Estimated by a model fitted to DFT

- orthorhombic HfO2 (space group Pca21), nickel substitutional on hafnium adjacent to an oxygen vacancy: surrogate HSE06 binding energy (positive if they attract) (Ni_Hf(-2) + v_O(0) → Ni_Hf–v_O(-2)) 0.87 eV
- sinoite (Si2N2O), arsenic substitutional on silicon adjacent to an indium substitutional on silicon: ML-HSE06 binding energy (positive if they attract) (As_Si(-1) + In_Si(-1) → As_Si–In_Si(-2)) -0.4 eV
- ordered crystalline InGaZnO4, interstitial platinum (Pt_i) diffusion, q = 0: surrogate r2SCAN migration barrier 1.17 eV
- hexagonal La2O3, arsenic substitutional on oxygen adjacent to an oxygen vacancy: surrogate HSE06 (remark: shallow levels aren't counted) transition level above valence band (0/-1) 4.38 eV
- wurtzite AlN (space group P63mc), Fe on Al's site next to Te on N's site: estimated HSE06 binding energy (positive if they attract) (Fe_Al(0) + Te_N(+2) → Fe_Al–Te_N(+2)) 1.15 eV
- cubic diamond (C), substitutional aluminum dopant adjacent to interstitial chlorine: ML-predicted HSE06 (remark: shallow levels aren't counted) transition level below conduction band (+1/0) 4.77 eV
- anatase TiO2 (space group I41/amd), magnesium substitutional on titanium adjacent to an antimony substitutional on titanium: estimated HSE06 binding energy (positive if they attract) (between neutral defects) 2.52 eV
- bixbyite In2O3, lithium substitutional on indium adjacent to a tin substitutional on indium: ML-predicted HSE06 (remark: shallow levels aren't counted) transition level above valence band (0/-1) 0.93 eV